Within ML-HSE, orthorhombic LiBe3BO5 (#31) is found to have an estimated bandgap energy of 9.42 eV.
Within ML-HSE, InLuO2(O2) (P2/m) is found to have an estimated bandgap energy of 4.02 eV.
Within ML-HSE, monoclinic La2MgGeS6 (#14) is found to have an estimated bandgap energy of 2.07 eV.
monoclinic Ra2VCo3WO12 (#12) was studied in ML-HSE, where its estimated bandgap energy equals 3.03 eV.